Surrogate-model predictions for possibly hypothetical materials (not simulated directly)

Within ML-DD-r2SCANH with spin-orbit coupling, Gd<sub>2</sub>O<sub>6</sub>S (space group C2/c) is found to have an estimated band gap of 8.29 eV.